Output of a DFT surrogate (not first-principles results):

zirconium oxide [P21/c, no. 14], substitutional N impurity at the O site; ML-PBE0 (remark: further charges may be stable); charge-state transition level (+/0) referenced to the VBM 2.11 eV
ordered CdTe0.75Se0.25 [P-43m, no. 215], substitutional In impurity at the Cd site; ML-r²SCAN+rVV10 with HSE06 band edges (remark: further charges may be stable); charge-state transition level (+/0) referenced to the VBM 1.43 eV
Sr2Te3 [P-1, no. 2], Te vacancy; ML-DD-RSH-CAM (remark: further charges may be stable); charge-state transition level (+/0) referenced to the VBM 0.46 eV
Sr3Si2As4 [C2/c, no. 15], substitutional Se impurity at the As site; ML-DD-RSH-CAM (remark: further charges may be stable); charge-state transition level (+/0) referenced to the VBM 1.57 eV
ordered MnSe0.5Te0.5 [P-4m2, no. 115], H interstitial; ML-hybrid DFT (HSE06) (remark: further charges may be stable); charge-state transition level (+/0) referenced to the VBM 0.96 eV
AcWN3 [P21/m, no. 11], W vacancy; ML-hybrid DFT (HSE06) (remark: further charges may be stable); charge-state transition level (+/0) referenced to the VBM 1.74 eV
RuGa2 [Fddd, no. 70], substitutional Si impurity at the Ga site; ML-hybrid DFT (HSE06) (remark: further charges may be stable); charge-state transition level (+/0) referenced to the VBM 0.58 eV
KNa2BO3 [Pmmn, no. 59], substitutional Ba impurity at the K site; ML-r²SCAN with HSE06 band edges (remark: further charges may be stable); charge-state transition level (+/0) referenced to the VBM 4.51 eV
PbHfO4 [I41/a], Pb vacancy; ML-hybrid DFT (HSE06) (remark: further charges may be stable); charge-state transition level (+/0) referenced to the VBM 1.82 eV
RbAu2VS4 [Ama2], Mo on V's site; ML-r²SCAN with HSE06 band edges (remark: further charges may be stable); charge-state transition level (+/0) referenced to the VBM 1.03 eV
CaCu2S2 [P-3m1, no. 164], substitutional Mg impurity at the Cu site; ML-hybrid DFT (HSE06) (remark: further charges may be stable); charge-state transition level (+/0) referenced to the VBM 2.44 eV
Li2Ag4P6O18·2H2O [P-1, no. 2], O vacancy; ML-r²SCAN with HSE06 band edges (remark: further charges may be stable); charge-state transition level (+/0) referenced to the VBM 1.12 eV
CsRbSe2 [P-62m], Ca on Rb's site; ML-hybrid DFT (HSE06) (remark: further charges may be stable); charge-state transition level (+/0) referenced to the VBM 1.76 eV
MgInAsS [R3m, no. 160], As vacancy; ML-r²SCAN+rVV10 with HSE06 band edges (remark: further charges may be stable); charge-state transition level (+/0) referenced to the VBM 0.68 eV
Ag2BeGeSe4 [I-4, no. 82], substitutional F impurity at the Se site; ML-r²SCAN with HSE06 band edges (remark: further charges may be stable); charge-state transition level (+/0) referenced to the VBM 0.63 eV
Cu2Al2Te3Se [C2, no. 5], substitutional Zn impurity at the Cu site; ML-r²SCAN+rVV10 with HSE06 band edges (remark: further charges may be stable); charge-state transition level (+/0) referenced to the VBM 1.79 eV
Y2HfO5 [Cmcm, no. 63], native Y interstitial; ML-hybrid DFT (HSE06) (remark: further charges may be stable); charge-state transition level (+/0) referenced to the VBM 5.45 eV
SrZr(PO4)2 [P-1], Nb on Zr's site; ML-hybrid DFT (HSE06) (remark: further charges may be stable); charge-state transition level (+/0) referenced to the VBM 3.20 eV
Cd7Te3Se5 [Cm], interstitial Se; ML-r²SCAN+rVV10 with HSE06 band edges (remark: further charges may be stable); charge-state transition level (+/0) referenced to the VBM 0.17 eV
BaAl2S4 [Fddd], interstitial S; ML-r²SCAN with HSE06 band edges (remark: further charges may be stable); charge-state transition level (+/0) referenced to the VBM 0.72 eV
Cu2O [Pn-3m], Mn on Cu's site; ML-hybrid DFT (HSE06) (remark: further charges may be stable); charge-state transition level (+/0) referenced to the VBM 1.38 eV
scandium(III) nitride [Fm-3m, no. 225], substitutional S impurity at the N site; ML-r²SCAN with HSE06 band edges (remark: further charges may be stable); charge-state transition level (+/0) referenced to the VBM 0.89 eV
MgBeGe2P4 [I-4, no. 82], P vacancy; ML-DD-RSH-CAM (remark: further charges may be stable); charge-state transition level (+/0) referenced to the VBM 0.57 eV
Ba2MgSi2P4 [Cmc21, no. 36], substitutional Se impurity at the P site; ML-hybrid DFT (HSE06) (remark: further charges may be stable); charge-state transition level (+/0) referenced to the VBM 1.19 eV
CuInS2 [I-42d], interstitial S; ML-DD-RSH-CAM (remark: further charges may be stable); charge-state transition level (+/0) referenced to the VBM 0.64 eV
La2ScBO6 [P21/c, no. 14], La antisite on the Sc site; ML-hybrid DFT (HSE06) (remark: further charges may be stable); charge-state transition level (+/0) referenced to the VBM 0.58 eV
ordered In0.75Al0.25Sb [I-42m, no. 121], Sb antisite on the Al site; ML-r²SCAN with HSE06 band edges (remark: further charges may be stable); charge-state transition level (+/0) referenced to the VBM 0.69 eV
SnNb2O6 [Pbcn], interstitial Sn; ML-hybrid DFT (HSE06) (remark: further charges may be stable); charge-state transition level (+/0) referenced to the VBM 2.25 eV
PtSnSe [Pca21, no. 29], substitutional N impurity at the Se site; ML-r²SCAN with HSE06 band edges (remark: further charges may be stable); charge-state transition level (+/0) referenced to the VBM 0.11 eV
Hf2N2Te [F23, no. 196], Te vacancy; ML-r²SCAN with HSE06 band edges (remark: further charges may be stable); charge-state transition level (+/0) referenced to the VBM 1.02 eV
IrP2 [P21/c], S on P's site; ML-r²SCAN with HSE06 band edges (remark: further charges may be stable); charge-state transition level (+/0) referenced to the VBM 1.13 eV
RbDyS2 [R-3m], Fe on Dy's site; ML-hybrid DFT (HSE06) (remark: further charges may be stable; 4f levels left out); charge-state transition level (+/0) referenced to the VBM 0.02 eV